{"formula": "monolayer GaSe on Sn(100)", "xc": "ML-r²SCAN+rVV10", "unrelaxed W_sep [J/m^2]": 0.32}
{"formula": "CrSeH", "sg": "Pmmn", "case": "(001) surface", "xc": "ML-r²SCAN+rVV10", "ionization energy [eV]": 5.42}
{"formula": "BAl11Sb12", "sg": "Cccm", "xc": "ML-r²SCAN+rVV10", "formation energy [eV per atom]": -0.11}
{"formula": "Co2Al9 (101)/La2O2S (01-11)", "xc": "ML-r²SCAN+rVV10", "remark": "this method failed a lab check", "interface separation energy [J/m^2]": 1.23}
{"formula": "Ga4Co3SbAs6", "sg": "P1", "case": "Co diffusing interstitially, ion charge: 3, path: the easiest", "xc": "ML-HSE06 on a learned potential's paths", "Em [eV]": 1.13}
{"formula": "Ta14NbGa", "sg": "Cmmm", "xc": "ML-r²SCAN", "ωp [eV]": 4.80}
{"formula": "Zn in the Al matrix (T = 400 K)", "xc": "ML-r²SCAN", "free energy change per solute atom on segregation from the bulk to grain boundaries [eV]": -0.16}
{"formula": "YP7", "sg": "P2_1/c", "case": "Al at the P position (AlP), at the allowed chemical potentials that minimize its formation energy", "xc": "ML-r²SCAN with HSE06 band edges", "remark": "further charges may be stable", "ΔHf (EF = E_VBM + Eg/2) [eV]": 1.81}
{"formula": "UPt7Hg2(31-2) surface", "sg": "C2/m", "xc": "ML-RPBE", "energy of carbon adsorption with the revised Perdew–Burke–Ernzerhof (RPBE) functional [eV]": 2.66}
{"formula": "CaRh2Cu3", "sg": "Pmmm", "xc": "ML-r²SCAN", "formation energy [eV per atom]": -0.15}
{"formula": "Sc4InPt2Al", "sg": "Cm", "xc": "ML-r²SCAN", "B0 [GPa]": 101}
{"formula": "In0.3125Al0.6875N/Mg0.0625Zn0.9375O on ZnO(0001)", "xc": "ML-HSE06 with spin–orbit coupling", "remark": "this method failed a lab check", "ΔEc (second layer relative to the first layer) [eV]": -0.15}